compound  space group  functional  ideal PCE at 0.5 μm absorber thickness (direct transitions only) [%]
BiLi7S2  Pnma  ML-r2SCAN+rVV10 shifted to the HSE06 gap  12.0
BaLaKH6  P3  ML-r2SCAN shifted to the HSE06 gap  0.1
CdAg2SiTe4  I-42m  ML-r2SCAN+rVV10 shifted to the HSE06 gap  31.0
RbCsY2F8  R-3m  ML-r2SCAN shifted to the HSE06 gap  0.0